Machine-learning estimates, not calculations

Calculations on a rhombohedral B13C2(0001)/hexagonal Sr(0001) stack with ML-r2SCAN+rVV10 yield an interface separation energy of 2.43 J/m2.
Calculations on I4/mcm V5Si3(110) on Pm-3m MgAu(100) with ML-r2SCAN+rVV10 yield an interface separation energy of 3.07 J/m2.